Estimated by a model fitted to DFT

{"compound": "P42/mnm MgF2(100) on P4/nmm LaOF(001)", "method": "estimated r2SCAN+rVV10", "interface separation energy [J/m2]": 1.34}
{"compound": "tetragonal CaCrO4 (110) covered by tetragonal RbAlF4 (100)", "method": "estimated r2SCAN+rVV10", "interface separation energy [J/m2]": 0.55}